crystal, symmetry, theory, r²SCAN energy gap with spin-orbit interaction [eV]
Ac2CrIn2WO12, P312, ML-r²SCAN+SOC, 1.05
K2BaYbSb2, P-4m2, ML-r²SCAN+SOC, 0.04
Rb(H2SO4)(HSO4), P2_1/c, ML-r²SCAN+SOC, 6.61
Rb2LiSbCl6, Fm-3m, ML-r²SCAN+SOC, 3.06